Estimates for ideal, clean interfaces

Formula	Theory	Remark	Interfacial work of separation [J/m2]
cubic Co$_{2}$MnGa (100) on a cubic LiF (100) substrate	ML-predicted r2SCAN+rVV10	this method failed a lab check: work of separation	0.71
orthorhombic TaNi$_{3}$ (010) on a cubic TmNiSb (110) substrate	ML-predicted r2SCAN+rVV10	this method failed a lab check: work of separation	3.35
Ru (0001)/rutile-type TiO$_{2}$ (100) interface	ML-predicted r2SCAN+rVV10	this method failed a lab check: a work of adhesion's change between two substrates	1.32
P6/mmm YB2(11-20) on I-42d ZnSnP2(110)	ML-predicted r2SCAN+rVV10	this method failed a lab check: work of separation	2.31
Al (111)/VB (111) interface	ML-predicted r2SCAN+rVV10	this method has passed no lab check, and failed one on pairs that react	3.54
cubic AuZn (100) on a cubic BaF$_{2}$ (110) substrate	ML-predicted r2SCAN+rVV10	this method failed a lab check: work of separation	0.59
tetragonal Ni$_{3}$P (110) on a hexagonal Re (0001) substrate	ML-predicted r2SCAN+rVV10	-	3.81
Ag(001) on TaSi2(10−11) (C40 structure)	ML-predicted r2SCAN+rVV10	this method has passed no lab check, and failed one on pairs that react	2.26